Estimated by a model fitted to DFT

{"compound": "LaAlO3", "space_group": "R-3c", "system": "Lu migration by the interstitial mechanism, rhombohedral, charge +1", "method": "ML-r2SCAN", "migration barrier [eV]": 1.5}
{"compound": "wurtzite BeO", "system": "substitutional Ag on the Be sublattice paired with Se at an O site", "method": "surrogate HSE06", "remark": "shallow levels aren't counted", "transition level for -1/-3 relative to the VBM [eV]": 9.14}
{"compound": "monoclinic HfO2", "system": "O_Hf-Si_O complex", "method": "estimated HSE06", "remark": "shallow levels aren't counted", "transition level below conduction band (-2/-3) [eV]": 1.46}
{"compound": "wurtzite GaN", "system": "Lu on Ga's site next to interstitial O", "method": "ML-estimated HSE06", "remark": "shallow levels aren't counted", "ε(+1/0) above the valence band maximum [eV]": 0.35}
{"compound": "quartz-type GeO2", "system": "complex of La on the Ge site and a Li interstitial", "method": "surrogate HSE06", "binding energy of the complex formed via La_Ge(+1) + Li_i(+1) → La_Ge–Li_i(+2) [eV]": 0.23}
{"compound": "monoclinic ZrO2", "system": "complex of Sc replacing a Zr atom and a W atom occupying a Zr site", "method": "ML-HSE06", "remark": "shallow levels aren't counted", "+1/0 thermodynamic level below the CBM [eV]": 2.05}
{"compound": "zinc-blende InP", "space_group": "F-43m", "system": "complex of the Ga-on-P substitution and Ge on the In sublattice at nearest-neighbour separation", "method": "estimated HSE06", "fixed-charge binding energy for Ga_P(-2) + Ge_In(+1) → Ga_P–Ge_In(-1) [eV]": 1.08}
{"compound": "wurtzite ZnO", "system": "P replacing a Zn atom next to a Be_i interstitial", "method": "ML-estimated HSE06", "charge-conserving binding energy for P_Zn(+1) + Be_i(+2) → P_Zn–Be_i(+3) [eV]": -0.72}
{"compound": "zinc-blende AlAs", "system": "Zr occupying one Al site adjacent to the K-on-Al substitution", "method": "ML-predicted HSE06", "remark": "shallow levels aren't counted", "ε(+1/0) referenced to the valence band edge [eV]": 0.59}
{"compound": "fluorite CaF2", "system": "complex of Zn substituting for Ca and Zr at a Ca site", "method": "ML-predicted HSE06", "binding energy associated with Zn_Ca(-1) + Zr_Ca(0) → Zn_Ca–Zr_Ca(-1) [eV]": 1.28}
{"compound": "rock-salt MgO", "system": "S on O's site next to interstitial N", "method": "ML-predicted HSE06", "remark": "shallow levels aren't counted", "position of the +2/+1 level above the VBM [eV]": 1.29}
{"compound": "cubic diamond (C)", "system": "H at an interstitial site with B occupying one C site as its nearest neighbour", "method": "ML-estimated HSE06", "remark": "shallow levels aren't counted", "0/-1 charge-state transition energy above the VBM [eV]": 3.82}
{"compound": "silicon", "system": "nearest-neighbor pair of interstitial Si and an extra, interstitial C atom", "method": "estimated HSE06", "neutral complex dissociation energy [eV]": 3.27}
{"compound": "3C-SiC", "system": "N replacing a C atom paired with Sb replacing a C atom", "method": "ML-predicted HSE06", "remark": "shallow levels aren't counted", "energy of the +2/+1 transition above the valence band top [eV]": 2.05}
{"compound": "wurtzite AlN", "space_group": "P63mc", "system": "La in place of one Al atom paired with Si substituting for N", "method": "ML-estimated HSE06", "remark": "shallow levels aren't counted", "+5/+4 thermodynamic level (from VBM) [eV]": 0.27}
{"compound": "anatase TiO2", "space_group": "I41/amd", "system": "extra Cu atom between lattice sites and Sr at a site normally held by Ti side by side", "method": "ML-HSE06", "binding energy for Sr_Ti(0) + Cu_i(+2) → Sr_Ti–Cu_i(+2) [eV]": 0.12}